Machine-learning estimates for known or invented materials (not first-principles results)

Calculations on amorphous Te88Bi12 oxide with ML-r2SCAN+rVV10 (remark: a learned potential made the glass) yield a mass density of 5.96 g/cm³.